Machine-learning estimates, not calculations

Hf-ended SrHfO3 (101) (orthorhombic perovskite structure)/Re (0001) interface / ML-r2SCAN+rVV10 (remark: this method failed a lab check: a work of adhesion's change between two substrates) / W_sep 1.52 J m⁻²
Ca2SiO4 (100)/Ba3MgNb2O9 (11-20) interface / ML-r2SCAN+rVV10 / W_sep 1.19 J m⁻²
FePd (101)/Lu (0001) interface / ML-r2SCAN+rVV10 / W_sep 3.72 J m⁻²
TiSi-ended Ti5Si3 (0001) (Mn5Si3 structure)/AgMg (110) interface / ML-r2SCAN+rVV10 (remark: this method has passed no lab check, and failed one on pairs that react) / W_sep 2.15 J m⁻²
Ag3Sn (001)/ScSi (001) interface / ML-r2SCAN+rVV10 / W_sep 1.66 J m⁻²
Pt2B (0001)/IrSi (101) interface / ML-r2SCAN+rVV10 / W_sep 3.15 J m⁻²
Ti3SiC2 (0001)/Nb5B6 (010) interface / ML-r2SCAN+rVV10 / W_sep 4.78 J m⁻²
CaGeN2 (110)/Gd3BiO3 (001) interface / ML-r2SCAN+rVV10 / W_sep 1.37 J m⁻²
Fm-3m ZrC(100) on P42/mmc PtS(110) / ML-r2SCAN+rVV10 (remark: this method failed a lab check: work of separation) / W_sep 1.74 J m⁻²
LiF (100)/BiInO3 (100) interface / ML-r2SCAN+rVV10 / W_sep 0.48 J m⁻²
La(001) on Mo2N(100) (anti-anatase structure) / ML-r2SCAN+rVV10 (remark: this method has passed no lab check, and failed one on pairs that react) / W_sep 2.34 J m⁻²
MoSi2 (001)/Rh (100) interface / ML-r2SCAN+rVV10 / W_sep 5.4 J m⁻²